## AlIn$_3$O$_6$F (No. 59)
ML-r2SCAN+rVV10 results
estimated band gap: 0.00 eV

## amorphous Si$_{0.56}$Ca$_{0.44}$O$_{1.08}$N$_{0.32}$
ML-r2SCAN+rVV10 results
remark: a learned potential made the glass
Young's modulus: 91 GPa

## Tl$_2$ZnTe$_2$ (No. 72)
ML-r2SCAN+rVV10 results
hole mass: 0.47 m_e

## GaAsP (12.5% P)/ZnSSe (50% Se) interface, (001) orientation, at the in-plane lattice constant of AlAs$_{0.875}$P$_{0.125}$
ML-HSE06 with spin–orbit coupling results
remark: this method failed a lab check
hole barrier from the first layer into the second: 1.06 eV

## ScRhSn (Pnma)
ML-DFT-r2SCAN results
energy of formation: -0.86 eV/atom

## ZnAl$_2$SiN$_4$ (No. 14)
ML-r2SCANh results
estimated band gap: 4.92 eV

## La$_3$Y$_3$Ga$_{10}$O$_{24}$ (No. 65)
ML-DFT-r2SCAN results
mean electron mass: 0.40 m_e

## Mn$_2$BAsRu$_2$ (No. 24), boron–manganese anti-site defect pair, charge: 0
ML-DFT-r2SCAN results
energy to exchange two nearby atoms: 2.80 eV

## amorphous Si22Se38Te40
ML-DFT-HSE06 results
remark: a learned potential made the glass
estimated gap without tail states: 1.93 eV

## MnPtO$_4$ (No. 109)
ML-DFT-PBEsol results
shear modulus: 101 GPa

## Al4Zn2SiGeN8 (P212121), Al on Ge's site
ML-r2SCAN with HSE06 band edges results
remark: further charges may be stable
transition level above valence band (0/-1): 0.94 eV

## Rh, isolated Sn solute atom
ML-DFT-r2SCAN results
heat of solution from its element: -0.70 eV

## WRuZn(001) surface (No. 129)
ML-DFT-r2SCAN results
surface energy: 1.21 J/m2

## Zn$_3$BeTe$_4$ (No. 121), temperature: 300
ML-DFT-r2SCAN results
mean lattice thermal conductivity with one isotope of each element at 300 K by the Boltzmann equation in r2SCAN: 16.2 W/(m K)

## amorphous SiO$_2$–Al$_2$O$_3$–TiO$_2$ (86 mol% SiO$_2$, 11.7 mol% Al$_2$O$_3$, 2.2 mol% TiO$_2$)
ML-DFT-HSE06 results
remark: a learned potential made the glass
estimated gap with tail states: 5.18 eV

## Fm-3m RbI(110) on I4/mmm Ba2ZrS4(001)
ML-r2SCAN+rVV10 with HSE06 band edges results
valence offset (film less substrate): -1.15 eV

## AlO_x-inserted amorphous SiO$_2$/HfO$_2$ at a cation dose of 10.9×10¹⁴ cm⁻²
ML-DFT-r2SCAN results
remark: a learned potential made the glass; this method failed a lab check; the HfO2 is largely crystalline
threshold shift: 0.200 V

## ZnCuAs$_2$F$_{14}$ (No. 113)
ML-DFT-r2SCAN results
mean electron mass: 15.4 m_e

## orthorhombic ThS$_2$(100) on tetragonal CuGaSe$_2$(110)
ML-r2SCAN+rVV10 with HSE06 band edges results
valence offset (film less substrate): -1.11 eV

## ZnAlAsS (No. 9), S on the Al site (S$_\text{Al}$)
ML-DFT-HSE06 results
remark: further charges may be stable
transition level above valence band (+1/0): 0.78 eV

## Sr$_{12}$Eu$_8$Al$_6$In$_4$Sn$_{25}$ (No. 115)
ML-DFT-r2SCAN results
plasma frequency: 1.50 eV

## amorphous Zr$_{30}$Ni$_{18}$Fe$_{16}$B$_{36}$ (at.%)
ML-DFT-r2SCAN results
remark: a learned potential made the glass
density: 6.79 g/cm³

## a-Be$_{0.9}$Sc$_{0.1}$O$_{1.05}$–4H-SiC interface
ML-r2SCAN with hybrid band edges results
remark: a learned potential made the glass; this method failed a lab check
electron barrier: 1.92 eV

## Cu$_3$NbTe$_4$ (No. 215), Sb-for-Te substitution (Sb$_\text{Te}$), defect formation energy minimized over growth conditions
ML-r2SCAN+rVV10 with HSE06 band edges results
remark: further charges may be stable
formation energy with Fermi level in mid gap: 0.82 eV

## Ba$_{0.5}$Pb$_{0.5}$HfO$_3$/KNbO$_3$ interface, (001) orientation, at the in-plane lattice constant of CaZrO$_3$
an ML model of a dielectric-dependent hybrid with spin–orbit coupling results
remark: this method failed a lab check
hole barrier from the first layer into the second: 0.51 eV

## Mg$_8$(TeO$_4$)(SeO$_4$)$_7$ (No. 35)
ML-DFT-PBEsol results
shear modulus: 39.5 GPa

## RbMgAsO$_4$·6H$_2$O (No. 216)
ML-DFT-HSE06 results
electronic permittivity: 2.19

## SrTi (No. 38)
ML-DFT-r2SCAN results
shear modulus: 14.0 GPa

## FrRbTeF$_6$ (No. 143)
ML-DFT-r2SCAN results
remark: without LO-TO splitting
top optical phonon: 537 cm-1

## BaScO2F (P4/mmm)
ML-DFT-r2SCAN results
mean electron mass: 0.79 m_e

## C$_{13}$H$_{11}$CdClO$_7$ (No. 2)
ML-DFT-HSE06 results
estimated band gap: 4.00 eV

## Pt$_2$Ge/AlGaN$_2$(0001) interface
ML-DFT-r2SCAN results
interface energy: 1.09 J/m²